{"compound": "Mo12InGe3", "space_group": "Pmmm", "method": "ML-r²SCAN", "reflectance (650 nm) [%]": 59.5}
{"compound": "CsZrAg2BiS5", "space_group": "Cmcm", "method": "ML-r²SCAN", "hole density of states mass [m_e]": 1.28}
{"compound": "KScSeS", "space_group": "Pn-3, No. 201", "method": "ML-r²SCAN+rVV10 shifted to the HSE06 gap", "onset of direct absorption at 10 per μm [eV]": 3.28}
{"compound": "iridium(III) selenide (Ir₂Se₃)", "space_group": "Pmn2₁, No. 31", "method": "ML-r²SCAN+rVV10", "largest atomic moment [μB]": 0.284}